{"compound": "Ba3AlO5", "space_group": "Pnma", "method": "ML-r2SCAN", "ion-clamped dielectric constant (r²SCAN)": 3.95}
{"compound": "ZrNbO4F", "space_group": "Cc", "method": "ML-r2SCAN", "ion-clamped dielectric constant (r²SCAN)": 4.43}
{"compound": "Pb2MgSe3", "space_group": "Pnma", "method": "ML-HSE06, on the structure from r2SCAN+rVV10", "high-frequency dielectric constant ε_∞": 9.3}
{"compound": "PbPt3O7", "space_group": "R-3", "method": "ML-r2SCANh", "high-frequency dielectric constant ε_∞": 6.29}
{"compound": "Ir2O3", "space_group": "Pccn", "method": "ML-r2SCANh", "high-frequency dielectric constant ε_∞": 9.9}
{"compound": "Li6Ni5Ag4Pb5O20", "space_group": "Imma", "method": "ML-HSE06", "high-frequency dielectric constant ε_∞": 4.86}
{"compound": "Cu2Mg3GeO6", "space_group": "C2/m", "method": "ML-HSE06", "high-frequency dielectric constant ε_∞": 3.90}
{"compound": "TlTaO3", "space_group": "Fd-3m", "method": "ML-r2SCANh", "high-frequency dielectric constant ε_∞": 6.31}
{"compound": "Ga2PbO5", "space_group": "Pc", "method": "ML-r2SCAN", "high-frequency dielectric constant ε_∞": 4.97}
{"compound": "Na7NbO6", "space_group": "P1", "method": "ML-HSE06", "high-frequency dielectric constant ε_∞": 2.81}
{"compound": "TiNbO3N", "space_group": "Imm2", "method": "ML-HSE06", "high-frequency dielectric constant ε_∞": 6.63}
{"compound": "Cd3Sn2O7", "space_group": "Cmc21", "method": "ML-r2SCAN", "ion-clamped dielectric constant (r²SCAN)": 4.72}
{"compound": "Ba3ZnO4", "space_group": "P31m", "method": "ML-HSE06", "high-frequency dielectric constant ε_∞": 3.59}
{"compound": "ordered Zn0.8Cd0.2S", "space_group": "I-4", "method": "ML-r2SCAN", "ion-clamped dielectric constant (r²SCAN)": 5.45}
{"compound": "S2GeO4", "space_group": "Pnma", "method": "ML-B3LYP", "high-frequency dielectric constant ε_∞": 2.98}
{"compound": "Na2Tm2US6", "space_group": "C2/m", "method": "ML-r2SCAN", "high-frequency dielectric constant ε_∞": 4.83}